| Formula | Symmetry | Method | Effective mass of electrons [mₑ] |
|---|---|---|---|
| C₆H₁₂PbO₁₄P₂ | P-1 | ML-r2SCAN+U+rVV10 | 6 |
| Na2VS3F9 | P-3m1 | ML-r2SCAN+rVV10 | 19 |
| Na₂MnSiO₄ | Pc | ML-r2SCAN+U | 0.5 |
| CsCd2Ga9S16 | Pmn21 | ML-DFT-r2SCAN | 0.3 |
| C₁₄H₉Ni₂N₅As₂ | P2₁ | ML-r2SCAN+rVV10 | 4 |
| FrRbLi₂Cd₂S₄ | Pm | ML-r2SCAN+rVV10, without spin-orbit coupling, over all directions | 0.3 |
| CsZn₂SnP₃ | Ama2 | ML-DFT-r2SCAN | 0.20 |
| RbCoLuCl₆ | C2 | ML-r2SCAN+U+rVV10 | 37 |
| Ag2CdSiTe2Se2 | C2 | ML-r2SCAN+rVV10 | 0.13 |
| Li₆TeH₁₂Se₂O₃ | P-1 | ML-r2SCAN+rVV10 | 0.6 |
| Cs₂KZrOF₅ | I4mm | ML-DFT-r2SCAN | 0.6 |
| K₇RbMg₃Br₁₄ | C2/m | ML-r2SCAN+rVV10 | 0.4 |
| Bi₂Sn₃S₆ | R3 | ML-r2SCAN+rVV10 | 0.6 |
| InCl₂ | Pnna | ML-r2SCAN+rVV10 | 0.9 |
| SnMoSe₃ | P2₁/c | ML-r2SCAN+rVV10 | 1.1 |
| C₁₃H₁₆N₆O | P-1 | ML-r2SCAN+rVV10 | 6 |
| LiHfNiAl | F-43m | ML-DFT-r2SCAN | 1.1 |
| RbBaTaS₄ | Pnma | ML-r2SCAN+rVV10 | 1.5 |
| Ca2HfO4 | P42/ncm | ML-DFT-r2SCAN | 0.7 |
| BaAuScS₂Se | Cmcm | ML-r2SCAN+rVV10 | 1.1 |
| C10H20N6NiO8Se2 | P-1 | ML-r2SCAN+rVV10 | 8 |
| Rb₂TlYCl₆ | P2₁/c | ML-r2SCAN+rVV10 | 1.4 |
| YBiTe₃ | P2₁/m | ML-r2SCAN+rVV10 | 0.6 |
| CaSn(AsO4)2 | C2/m | ML-DFT-r2SCAN | 0.5 |